ML-r2SCAN predicts that TiPtAu [P4/nmm] has a modulus of elasticity in shear of 64 GPa.
ML-r2SCAN+rVV10 gives Ba8SrTa3Pt2Rh2 [P-1] a modulus of elasticity in shear of 8 GPa.
ML-HSE06 predicts that Sn₆Pd₇IrMgLi₉ [P2, No. 3] has an estimated Eg of 0.0 eV.
ML-r2SCAN predicts that SnCaB [P-6m2, No. 187] has a Drude plasma frequency of 4.5 eV.